1. rubidium aluminum phosphide (Rb6AlP3) (space group P2_1/m): ML-r²SCAN and r²SCAN+rVV10 ε_s 12
2. Mg4SiW3F24 (space group Ccce): ML-r²SCAN+U and HSE06 ε_s 5.2